# Machine-learning estimates for materials that may not exist

Formula, Space group, Method, Predicted band-gap energy [eV]
AsHf3Na, "Pm-3m, cubic", ML-HSE06, 0.00